compound & symmetry & system & method & remark & result \\
\hline
Rb4PaTl2Mo2Br15 & Pm & - & ML-r2SCAN+U & - & estimated band gap 1.78 eV \\
monoclinic SnMnTeSe5F2 & P21/c, No. 14 & hydrogen interstitial & ML-r2SCAN with HSE06 band edges & further charges may be stable & transition level above valence band (+1/0) 0.97 eV \\
In0.875Ga0.125As/Ge on Ge(001) & - & - & ML-HSE06 + SOC & this method failed a lab check & electron barrier from the first layer into the second 0.52 eV \\
orthorhombic Sr3Pr4O9 & Cmm2, No. 35 & - & ML-r2SCAN+rVV10 & - & static permittivity 22.8 \\
orthorhombic RbCaI3(0 0 1) & Pnma, No. 62 & from the bulk band edges & ML-HSE06 & - & ionization potential 6.99 eV \\
cubic Ir2RhSb & F-43m, No. 216 & - & ML-HSE06 & - & estimated band gap 0.00 eV \\
Ca3WO6 (10-1) deposited on cubic CdSe (110), coincidence cell 2 & - & - & ML-r2SCAN+rVV10 with HSE06 band edges & - & valence offset (film less substrate) -1.92 eV \\
In0.1875Al0.125Ga0.6875As/AlAs0.5625P0.4375 heterojunction, coherently strained to (001)-oriented GaAs & - & - & ML-HSE06 + SOC & this method failed a lab check & electron barrier from the first layer into the second -0.04 eV \\
monoclinic Mg2Ir(0 0 1) & P2/m, No. 10 & - & ML-r2SCAN & - & surface energy 0.87 J/m² \\
monoclinic V3Ni2PbSO13 & P21/c, No. 14 & 300 K & ML-r2SCAN & - & isotopically pure lattice thermal conductivity 1.73 W/(m K) \\
ZrOs–3C-SiC (100) interface & - & - & ML-r2SCAN with HSE06 band edges & this method failed a lab check & electron barrier 0.37 eV \\
CuAu (110)/HfO2 (011) [Pbca] junction & - & - & ML-r2SCAN+rVV10 & this method failed a lab check & work of separation 1.26 J/m² \\